Formula  Symmetry  Case  Method  Result
LaPd<sub>5</sub> contact to 6H-SiC(000-1)  -  -  ML-DFT (r2SCAN)  interfacial energy γ 0.59 J/m²
NbMn<sub>6</sub>  R-3m  (02-21) face  ML-DFT (r2SCAN)  work function 3.97 eV